Surrogate-model predictions

* diamond cubic Si (Fd-3m), Sb on Si's site next to interstitial Na: surrogate HSE binding energy (positive if they attract) (Sb_Si(+1) + Na_i(+1) → Sb_Si–Na_i(+2)) -0.39 eV
* h-BN (P63/mmc), Ge on B's site next to Lu on B's site: ML-HSE binding energy (positive if they attract) (between neutral defects) 0.52 eV
* 4H-SiC, F_C-Coᵢ associate: ML-predicted HSE binding energy (positive if they attract) (F_C(+2) + Co_i(+1) → F_C–Co_i(+3)) -0.17 eV
* InGaZnO4 (P2/m), Si on O's site next to interstitial Fe, an ordered alloy: estimated HSE binding energy (positive if they attract) (Fermi level at mid-gap) 0.66 eV
* HfSiO4 (I41/amd), Be on Hf's site next to Ti on Si's site: ML-HSE binding energy (positive if they attract) (Be_Hf(-1) + Ti_Si(0) → Be_Hf–Ti_Si(-1)) 0.81 eV
* zircon (ZrSiO₄), Be_Zr-Sb_Zr associate: ML-HSE binding energy (positive if they attract) (Be_Zr(-2) + Sb_Zr(+1) → Be_Zr–Sb_Zr(-1)) 0.75 eV
* monoclinic ZrO₂, S_O-Si_Zr associate: ML-estimated HSE binding energy (positive if they attract) (S_O(0) + Si_Zr(-2) → S_O–Si_Zr(-2)) 0.83 eV
* hexagonal GaN, C_N-Niᵢ associate: estimated HSE binding energy (positive if they attract) (C_N(-1) + Ni_i(0) → C_N–Ni_i(-1)) 0.38 eV
* c-In₂O₃, Sn_In-Te_O associate: estimated HSE binding energy (positive if they attract) (Sn_In(+1) + Te_O(+4) → Sn_In–Te_O(+5)) -1.35 eV
* monoclinic HfO2 (P21/c), Si on Hf's site next to interstitial Cr: surrogate HSE binding energy (positive if they attract) (between neutral defects) 1.42 eV
* alpha-Al₂O₃, Mg_Al-Mg_Al associate: ML-predicted HSE binding energy (positive if they attract) (Mg_Al(0) + Mg_Al(+1) → Mg_Al–Mg_Al(+1)) 0.51 eV
* Cu2O (Pn-3m), Hf on Cu's site next to interstitial Li: ML-predicted HSE binding energy (positive if they attract) (Fermi level at the conduction band's bottom) 0.56 eV
* tetragonal GeO₂, Ca_Ge-Cuᵢ associate: ML-predicted HSE binding energy (positive if they attract) (Ca_Ge(-1) + Cu_i(+2) → Ca_Ge–Cu_i(+1)) 1.87 eV
* sphalerite (ZnS), B on Zn's site next to interstitial Mn: surrogate HSE binding energy (positive if they attract) (Fermi level at the conduction band's bottom) 1.16 eV
* α-quartz SiO₂, Fᵢ-Oᵢ associate: ML-HSE binding energy (positive if they attract) (Fermi level at the valence band's top) 0.52 eV
* monoclinic HfZrO₄ (Pc), Mg_Hf-Mn_Zr associate, ordered arrangement of the alloy atoms: surrogate HSE binding energy (positive if they attract) (Mg_Hf(-1) + Mn_Zr(+1) → Mg_Hf–Mn_Zr(0)) 0.78 eV
* zinc-blende SiGe, Ni_Ge-Coᵢ associate, ordered arrangement of the alloy atoms: ML-HSE binding energy (positive if they attract) (Ni_Ge(-1) + Co_i(+1) → Ni_Ge–Co_i(0)) 0.85 eV
* beta-Ga₂O₃, Nb_Ga-Ti_Ga associate: ML-estimated HSE binding energy (positive if they attract) (Fermi level at mid-gap) -0.58 eV
* wurtzite ZnO (P6₃mc), In_Zn-Nᵢ associate: estimated HSE binding energy (positive if they attract) (Fermi level at the valence band's top) -1.07 eV
* sinoite (Si₂N₂O), Na_Si-Liᵢ associate: estimated HSE binding energy (positive if they attract) (Na_Si(0) + Li_i(+1) → Na_Si–Li_i(+1)) 1.09 eV
* hexagonal La₂O₃, C_La-Cᵢ associate: ML-HSE binding energy (positive if they attract) (Fermi level at mid-gap) 2.42 eV
* wurtzite AlN (P63mc), Mn on Al's site next to Sc on Al's site: ML-predicted HSE binding energy (positive if they attract) (Mn_Al(+2) + Sc_Al(0) → Mn_Al–Sc_Al(+2)) 0.04 eV
* 2H-WS₂, F_S-Sb_W associate: ML-predicted HSE binding energy (positive if they attract) (between neutral defects) 1.69 eV
* diamond-cubic Ge (Fd-3m), Cl on Ge's site next to Sb on Ge's site: surrogate HSE binding energy (positive if they attract) (between neutral defects) 1.17 eV
* cubic Sc2O3 (Ia-3), Ba on Sc's site next to Sn on Sc's site: ML-estimated HSE binding energy (positive if they attract) (Ba_Sc(+1) + Sn_Sc(+1) → Ba_Sc–Sn_Sc(+2)) 0.16 eV
* ZnTe (F-43m), S on Te's site next to a vacancy of Zn: estimated HSE binding energy (positive if they attract) (Fermi level at the conduction band's bottom) 0.2 eV
* C (Fd-3m), interstitial Cl next to interstitial F: estimated HSE binding energy (positive if they attract) (Cl_i(0) + F_i(-1) → Cl_i–F_i(-1)) 1.21 eV
* cubic InP (F4̄3m), V_In-Kᵢ associate: estimated HSE binding energy (positive if they attract) (v_In(-1) + K_i(+1) → v_In–K_i(0)) 0.87 eV
* zinc-blende GaAs (F4̄3m), N_As-Fᵢ associate: ML-estimated HSE binding energy (positive if they attract) (Fermi level at the valence band's top) 0.53 eV
* beta-Si₃N₄, B_Si-P_N associate: ML-estimated HSE binding energy (positive if they attract) (Fermi level at mid-gap) 0.75 eV